At the ML-r2SCAN level, the (110) surface of Nd2ZnSi3 (space group P41212, No. 92) shows a surface energy of 1.1 J/m2.
At the ML-r2SCAN level, Sc6Mn3Ni7Mg2 (space group Cm, No. 8) shows a bulk modulus of 100 GPa.